# Predictions of a model fitted to DFT for real and hypothetical materials

cubic Sc10Ti2Zn5Ir6 (space group #216) | ML-DFT (r2SCAN) | degree of transport spin polarisation: 4 %
rhombohedral Zr6MoIn (space group #148) | ML-DFT (r2SCAN) | ε″ (interband, 2 eV): 24
tetragonal Heusler Rh2MnSb | ML-DFT (r2SCAN) | CIELAB lightness: 75
tetragonal Mg2PdAl4Zn (space group #123) | ML-DFT (r2SCAN) | estimated electronic band gap Eg with SOC included: 0.0 eV
trigonal Sr3La2Pt4Zr2 (space group #164) | ML-r2SCAN+rVV10 | absorptance averaged over the solar spectrum in the opaque limit: 48 %
Hf2TcIn (space group Fm-3m) | ML-DFT (r2SCAN) | position of the reflectivity dip: 559 nm
orthorhombic RhPt4Si3 (space group #36) | ML-DFT (r2SCAN) | formation energy with SOC: -0.7 eV atom⁻¹
tetragonal GdCsTe2 (space group #113) | ML-r2SCAN+rVV10 and r2SCAN | longitudinal e_max: 0.1 C/m²
Hf2Mg2GaPd2Pt (space group P4/mmm) | ML-DFT (r2SCAN) | ε″ (interband, 2 eV): 10
Sr2Pd7Al12 (space group P-6) | ML-DFT (r2SCAN) | reflectivity at 550 nm: 54 %
rhombohedral FrHoPo2 (space group #166) | ML-r2SCAN shifted to the HSE06 gap + SOC | energy at which direct absorption first reaches 1 per micrometre: 1.4 eV
TiZnC2 (space group Pmma) | ML-DFT (r2SCAN) | density of states at the Fermi level: 0.22 per eV per atom